Properties predicted by machine learning for known or invented materials (not simulated directly)

ML-r2SCAN+rVV10 run on BaCuPS4 (I-4) finished: theoretical minimum κL = 0.506 W/(m K)